Compound  Space group  System  Method  Median group velocity of heat-carrying phonons [km/s]
TiP<sub>2</sub>O<sub>7</sub>  P2<sub>1</sub>/c  T = 300 K  ML-r²SCAN  3.0
Fe<sub>6</sub>Ca<sub>4</sub>O<sub>13</sub>  I-43m  T = 300 K  ML-r²SCAN  2.8
Tl<sub>2</sub>Te<sub>3</sub>O<sub>7</sub>  P-1  T = 300 K  ML-r²SCAN  1.18
Gd3RuO7  Cmc21  at 300 K  ML-r²SCAN  2.6
Ho(TeO3)Cl  Pnma  at 300 K  ML-r²SCAN  2.0
Fr<sub>3</sub>B<sub>6</sub>H<sub>12</sub>S<sub>4</sub>Br  P6<sub>3</sub>mc  T = 300 K  ML-r²SCAN  1.4
Ru<sub>2</sub>Ag<sub>4</sub>Lu<sub>3</sub>Nd<sub>3</sub>F<sub>30</sub>  P-1  T = 300 K  ML-r²SCAN  1.7
InSbSi<sub>2</sub>Se<sub>6</sub>  P-31c  T = 300 K  ML-r²SCAN  1.9
RuPbF<sub>6</sub>  P-1  T = 300 K  ML-r²SCAN  1.8
Bi<sub>2</sub>Sb<sub>2</sub>O<sub>3</sub>Se<sub>3</sub>  R3m  T = 300 K  ML-r2SCAN+rVV10  1.7
MgFe2OS2  Pmmn  at 300 K  ML-r²SCAN  2.8
PaScRa<sub>2</sub>O<sub>6</sub>  R3  T = 300 K  ML-r2SCAN+rVV10  2.3
Al<sub>4</sub>InSb<sub>5</sub>  Imm2  T = 300 K  ML-r2SCAN+rVV10  2.2
TaAlNi<sub>2</sub>O<sub>6</sub>  P1  T = 300 K  ML-r2SCAN+U  3.5
Ca2CuO2F2  I4/mmm  at 300 K  ML-r²SCAN  3.7
NpRb<sub>4</sub>O<sub>5</sub>  I4/m  T = 300 K  ML-r²SCAN  2.1
K3V2Br9  P63/mmc  at 300 K  ML-r2SCAN+U+rVV10  1.3
GaInCdS<sub>4</sub>  P-1  T = 300 K  ML-r²SCAN  2.0
CuZnMg<sub>6</sub>O<sub>8</sub>  P4/mmm  T = 300 K  ML-r2SCAN+U  5.0
ScGeTe<sub>3</sub>  C2/m  T = 300 K  ML-r2SCAN+rVV10  1.6
Cs<sub>6</sub>Ni<sub>2</sub>As<sub>6</sub>Ir  P1  T = 300 K  ML-r2SCAN+rVV10  1.3
Al2V2In2Fe4O17  P2/c  at 300 K  ML-r²SCAN  3.4
HoTeO<sub>3</sub>Br  Pnma  T = 300 K  ML-r²SCAN  1.8
LaLiO2  Immm  at 300 K  ML-r²SCAN  3.2